| crystal | space group | case | method | remark | result |
|---|---|---|---|---|---|
| CuAlTe2(103) on top of NaNO3(10-14) | - | - | ML-r²SCAN+rVV10 with HSE06 band edges | - | Ev(CuAlTe2) - Ev(NaNO3) 3.8 eV |
| Co2Si8NiRh | R-3m, rhombohedral | - | ML-r2SCAN | - | intraband plasma frequency 5.2 eV |
| Bi2S3 | P-3c1, trigonal | (10-10) face | ML-r2SCAN | - | surface energy σ 0.3 J m-2 |
| KNbO3/LaAl0.5In0.5O3 on PrScO3(001) | - | - | an ML model of a dielectric-dependent hybrid + SOC | this method failed a lab check | Ec(LaAl0.5In0.5O3) - Ec(KNbO3) 3.1 eV |